Output of a DFT surrogate for materials that may not exist (not calculations).

crystal; symmetry; case; functional; remark; result
Cr2SnSe5 (chromium tin selenide); P-1, No. 2; Sn-on-Se antisite (Sn_Se), optimal growth conditions for forming the defect; ML-r2SCAN+rVV10 with HSE06 band edges; further charges may be stable; defect formation energy at the valence band maximum (q = +2) 1.23 eV
AmHfNbO6 (americium hafnium niobium oxide); Pna2_1, No. 33; neutral missing O atom (V_O); ML-DFT-HSE06; -; total magnetic moment difference (cell with one vacancy minus perfect cell) 0.659 Bohr magnetons
Fe4Pt5B (iron platinum boride); P1, No. 1; -; ML-DFT-r2SCAN; -; v_F,rms 3.77 ×10⁵ m/s
Mg2Te3O8; C2/m, No. 12; -; ML-r2SCAN+U and HSE06; -; highest longitudinal-optic (LO) polar mode frequency 790 cm^-1
MoNi2Cu; I4/mmm; -; ML-DFT-r2SCAN; -; smallest intraband plasma frequency 3.92 eV
hexagonal NbSi2(10-11)/cubic BeSe(110); -; -; ML-r2SCAN+rVV10; -; interfacial dipole energy -0.06 eV
amorphous Mg36H33C22N9 (density 2.347 g/cm³); -; -; ML-r2SCAN+rVV10; a learned potential made the glass; average bond length 2.003 Å
CaSnIrO6; P-31c; -; ML-DFT-r2SCAN; -; E_g (r2SCAN, no SOC) 0.81 eV
Zn3HfS5 (zinc hafnium sulfide); Pca2_1, No. 29; -; ML-DFT-r2SCAN; -; average volume per atom 20.8 Å³/atom
PbMgS2 (lead magnesium sulfide); R-3m, No. 166; -; ML-DD-r2SCANH with spin-orbit coupling; -; energy by which the lowest direct gap exceeds the band gap with the DD-r2SCANH functional 0.513 eV
Mg2H6S4Br3Cl3O14; P2_1/c, No. 14; -; ML-r2SCAN + spin-orbit coupling; -; spin splitting of the valence band 0.00 meV
YMg4Fe2; Cmmm; -; ML-DFT-r2SCAN; -; universal anisotropy index A^U 1.72
Sr2CeTiO6 (strontium cerium titanium oxide); C2/m, No. 12; -; ML-r2SCAN + spin-orbit coupling; -; spin-splitting parameter α of the conduction band 0.0000 eV Å
AcB3O6; Pca2_1, No. 29; -; ML-DFT-r2SCAN; -; F_vib including zero-point energy at 1000 K -86 meV per atom
Y3AlIn4GaCo; P4/mmm; -; ML-DFT-r2SCAN; -; d(log moment)/d(log volume) 2.51
LaGaO3; R-3c; at 300 K; ML-DFT-r2SCAN; -; 4ph percentage of the scattering rate of heat-carrying modes 17.0